| formula | symmetry | theory | estimated E_g [eV] |
|---|---|---|---|
| orthorhombic Ra₃CaO₆ | Pbam | ML-r²SCAN+U | 2.65 |
| orthorhombic Ni₄TaB₂ | Cmmm | ML-DFT (PBEsol) | 0.00 |